Rough figures, taken from calculations and perturbed at random

When a nearest-neighbor pair of Y at an Al site and C in place of one O atom in α-Al2O3 is calculated with approximate HSE06, the stabilization energy of the pair in C_O(+1) + Y_Al(0) → C_O–Y_Al(+1) is 0.15 eV.
We ran approximate HSE06 on Ge at a site normally held by C paired with a single P atom replacing C at nearest-neighbour distance in diamond (C) and found that its stabilization energy of the pair in Ge_C(0) + P_C(0) → Ge_C–P_C(0) is -1.7 eV.
When the S_C-F_i pair in 4H-SiC [P63mc] is calculated with approximate HSE06, the binding energy (positive if they attract) (Fermi level at the valence band's top) is -0.24 eV.
We ran approximate HSE06 on a H_i interstitial beside a vacant silicon site in zinc-blende SiGe (an ordered alloy) and found that its distance of the -1/-2 level below the conduction band is 0.17 eV.
We ran approximate HSE06 on Ti on Al's site next to Zr on Al's site in wurtzite AlN [P63mc] and found that its defect-pair binding energy for Ti_Al(-1) + Zr_Al(-1) → Ti_Al–Zr_Al(-2) is 1.24 eV.
When the H_i-H_i pair in cuprite Cu2O is calculated with approximate HSE06, the +1/0 charge-state transition energy above the VBM is -0.49 eV.
We ran approximate HSE06 on Mg on Hf's site next to S on O's site in monoclinic HfO2 [P21/c] and found that its complex binding energy, Mg_Hf(-2) + S_O(+4) → Mg_Hf–S_O(+2) is 4.09 eV.
When Sn at a Ga site paired with an O interstitial in β-Ga2O3 is calculated with approximate HSE06 (remark: Sn_Ga–O_i(+1) is lower with its parts further apart), the transition level above valence band (+1/-1) is 3.01 eV.
We ran approximate HSE06 on P on S's site next to Ta on Mo's site in bulk 2H-MoS2 and found that its charge-neutral pair binding energy is -0.21 eV.
When As on Si's site next to C on Si's site in silicon is calculated with approximate HSE06, the binding energy of the neutral pair is -0.03 eV.
When a complex of Al on the Zr site and substitutional Ta on the Zr sublattice in monoclinic ZrO2 [P21/c] is calculated with approximate HSE06, the thermodynamic charge transition level (0/-1) from the valence band is 5.39 eV.
When S_O–V_O pair [+2] in In2O3 [Ia-3] (bixbyite) is calculated with approximate r2SCAN, the hopping barrier for long-range diffusion (in all three dimensions) is 2.53 eV.